Machine-learning estimates, not calculations

Within ML-HSE06, Al replacing Mo next to a S monovacancy in molybdenite (molybdenum disulfide) in P63/mmc is found to have a binding energy (positive if they attract) (Al_Mo(-2) + v_S(-1) → Al_Mo–v_S(-3)) of 0.14 eV.